Machine-learning estimates for known or invented materials (not calculations).

We ran ML-DFT (r2SCAN) on YScRh (space group P4/nmm) and found that its lowest plasmon energy is 11.8 eV. When Mg$_6$Ti$_{13}$V$_3$N$_{20}$ (space group P2/m) is calculated with ML-DFT (r2SCAN), the lowest plasmon energy is 11.0 eV. When MgHRh (space group Imma) is calculated with ML-DFT (r2SCAN), the lowest plasmon energy is 13.9 eV. When SbAl$_3$Bi (space group C2/m) is calculated with ML-DFT (r2SCAN), the lowest plasmon energy is 14.8 eV. When Mg$_2$In$_3$Al (space group Cmmm) is calculated with ML-DFT (r2SCAN), the lowest plasmon energy is 12.0 eV. When Ba2LaYZn3 (space group P-42m) is calculated with ML-DFT (r2SCAN), the lowest plasmon energy is 9.9 eV. When Al$_7$Ge$_2$Sb (space group I4/mmm) is calculated with ML-DFT (r2SCAN), the lowest plasmon energy is 15.6 eV. When La$_2$PdCuAl$_4$ (space group Amm2) is calculated with ML-DFT (r2SCAN), the lowest plasmon energy is 13.1 eV. We ran ML-DFT (r2SCAN) on V$_2$Co$_5$Ir (space group Amm2) and found that its lowest plasmon energy is 12.3 eV. When ScZr4Ti (space group P-1) is calculated with ML-DFT (r2SCAN), the lowest plasmon energy is 10.6 eV. When La$_2$Ni$_2$Fe$_3$ (space group C2/m) is calculated with ML-DFT (r2SCAN), the lowest plasmon energy is 11.3 eV. We ran ML-DFT (r2SCAN) on La$_4$GaIn (space group P2$_1$/m) and found that its lowest plasmon energy is 11.2 eV. We ran ML-DFT (r2SCAN) on VWRh$_6$ (space group P4/mmm) and found that its lowest plasmon energy is 9.6 eV. We ran ML-DFT (r2SCAN) on Ag$_3$TeP$_3$ (space group P2$_1$/m) and found that its lowest plasmon energy is 15.4 eV. When SrLa$_2$Ru (space group R-3m) is calculated with ML-DFT (r2SCAN), the lowest plasmon energy is 9.2 eV. When Co$_{11}$Ni$_5$Ru$_3$Pt (space group C2/m) is calculated with ML-DFT (r2SCAN), the lowest plasmon energy is 14.3 eV. When Y$_8$Zn$_2$Ga$_2$Ni$_7$Mo (space group Cmcm) is calculated with ML-DFT (r2SCAN), the lowest plasmon energy is 13.7 eV. When Hf$_3$ZrAlInCo (space group P-3m1) is calculated with ML-DFT (r2SCAN), the lowest plasmon energy is 15.8 eV. When InTa$_2$Te$_4$ (space group Imm2) is calculated with ML-r2SCAN+rVV10, the lowest plasmon energy is 17.2 eV. When AlCo$_{14}$AgPd$_3$ (space group Aea2) is calculated with ML-DFT (r2SCAN), the lowest plasmon energy is 12.3 eV. We ran ML-DFT (r2SCAN) on CaZrSb$_2$ (space group P-3m1) and found that its lowest plasmon energy is 15.1 eV. When YGaGe2 (space group Cmcm) is calculated with ML-DFT (r2SCAN), the lowest plasmon energy is 15.2 eV. When Pd$_2$Ge$_5$Si (space group Pbam) is calculated with ML-DFT (r2SCAN), the lowest plasmon energy is 17.6 eV. We ran ML-DFT (r2SCAN) on CoNiGe4 (space group P4/mmm) and found that its lowest plasmon energy is 18.7 eV.